| Compound | Space group | Case | Functional | Result |
|---|---|---|---|---|
| BaCa4O5 | I4/m | - | ML-G0W0 with spin-orbit coupling | estimated energy gap 5.21 eV |
| NaNb3AgCl9 | R-3 | - | ML-r²SCAN+rVV10 | ΔEf -1.54 eV/atom |
| Si in Co at 650 K | - | - | ML-r²SCAN | segregation free energy at grain boundaries (ΔF_seg) -0.28 eV |
| CaMn2P2 | P1 | (010) surface, from the bulk band edges | ML-r²SCAN | ionisation energy 3.94 eV |